Compound	Symmetry	System	Method	Migration barrier [eV]
CdGaAsS	R3m, no. 160	S_i migration, path: the easiest	ML-HSE06 on a learned potential's paths	0.54
Mg2Sn(NbO4)2	P21/c, no. 14	magnesium vacancy diffusion, ion charge: 2, path: the easiest	ML-HSE06 on a learned potential's paths	1.56
Ca8ZrTi7O24	I4mm, no. 107	calcium vacancy diffusion, ion charge: 2, path: the easiest	ML-HSE06 on a learned potential's paths	2.39
NaSi2P3	Cc, no. 9	P_i migration, path: the easiest	ML-HSE06 on a learned potential's paths	0.54
SrBi2O4	Pnma, no. 62	oxygen vacancy diffusion, ion charge: -2, path: the easiest	ML-r²SCAN on a learned potential's paths	0.49
Ca3ZrO6	P4/mmm, no. 123	oxygen vacancy diffusion, ion charge: -2, path: the easiest	ML-r²SCAN on a learned potential's paths	0.78
Ba2CoPaO6	Fm-3m, no. 225	oxygen vacancy diffusion, ion charge: -2, path: the easiest	ML-r²SCAN on a learned potential's paths	0.89
Sc2O3	Pmma, no. 51	oxygen vacancy diffusion, ion charge: 3, path: the easiest	ML-HSE06 on a learned potential's paths	0.74
ScInAl2O6	Pna21, no. 33	scandium vacancy diffusion, ion charge: 3, path: the easiest	ML-HSE06 on a learned potential's paths	2.50
Ba2Na4CeWO9	C2, no. 5	tungsten vacancy diffusion, ion charge: 3, path: the easiest	ML-r²SCAN on a learned potential's paths	2.99
ScPaInS	P63/mmc	In migration by the vacancy mechanism, path: the easiest	ML-r²SCAN on a learned potential's paths	0.76
SnF2	P42/mnm, no. 136	fluorine vacancy diffusion, ion charge: -1, path: the easiest	ML-r²SCAN+U on a learned potential's paths	0.13